Predictions of a model fitted to DFT for materials that may not exist (not simulated directly):

We ran ML-r2SCAN on the B–Zn antisite pair in monoclinic NaZn4(BO3)3 [P2/c] (charge: 0) and found that its formation energy of a pair of neighbouring anti-site defects is 1.9 eV. When InP/In0.625Al0.375As on AlAs(001) is calculated with ML-HSE06 + spin-orbit coupling (remark: this method failed a lab check), the valence-band edge of InP above that of In0.625Al0.375As is -0.3 eV. We ran ML-r²SCAN+rVV10 with HSE06 band edges on F_{Te} in tetragonal ordered BeTe0.5Se0.5 [P-4m2] (in the growth limit that most favours this defect) (remark: further charges may be stable) and found that its E_form (E_F at midgap) is 2.3 eV. We ran ML-r²SCAN+rVV10 on monoclinic KRbLiYP2 [Cc] and found that its estimated bandgap energy is 1.7 eV. We ran ML-HSE06 on Ge_{N} in tetragonal magnesium tin nitride [I-42d] (remark: further charges may be stable) and found that its ε(0/1+) − E_v is 1.3 eV. When the orthorhombic Zr2C3Si (113) surface [Pmma] is calculated with ML-r2SCAN, the surface energy σ is 1.7 J m⁻². When Cu2HgPbS4 [I-42m] is calculated with ML-r2SCAN, the average linear thermal expansivity at T = 300 K is 10 10⁻⁶/K. When triclinic C16H30NiO6 [P-1] (temp. 300 K) is calculated with ML-r²SCAN+rVV10, the k_L (no isotope scattering) is 1.6 W m⁻¹ K⁻¹. When the junction between Ga0.875Al0.125As and ZnSe on a (001) Si substrate is calculated with ML-HSE06 + spin-orbit coupling (remark: this method failed a lab check), the conduction-band edge of ZnSe above that of Al0.125Ga0.875As is -0.1 eV. We ran ML-r²SCAN with HSE06 band edges on Li on Sr's site in SrSO4 [Cmcm] (remark: further charges may be stable) and found that its acceptor ionization energy (1-/0) is 1.7 eV. We ran ML-r²SCAN on a learned potential's paths on iridium vacancy hopping in rhombohedral IrFe [R-3m] (path: the easiest) and found that its diffusion barrier is 2.1 eV. We ran ML-r2SCAN on orthorhombic GdScAl2O6 [Pmc21] and found that its CBM effective mass is 11 m0. When the monoclinic Tm5Al2 (110) surface [C2/c] is calculated with ML-r2SCAN, the work function φ is 3.2 eV. We ran ML-r2SCAN on orthorhombic AuInS2 [Cmcm] and found that its high-frequency dielectric constant ε_∞ (r2SCAN) is 7.2. When cubic Sr10Cu3Bi3Sb5 [Fm-3m] is calculated with ML-HSE06+D3, the estimated bandgap energy is 0.2 eV. We ran ML-r2SCAN on monoclinic VRu [Cm] and found that its formation energy per atom is -0.3 eV/atom.